Estimates from a network trained on simulations for real and hypothetical materials (not first-principles results).

We ran ML-r2SCAN meta-GGA on PbHfO4 (I41/a) and found that its estimated band gap volume deformation potential is -4.41 eV.
We ran ML-r2SCAN meta-GGA on SrCN2 (P21/c) and found that its estimated band gap volume deformation potential is -3.01 eV.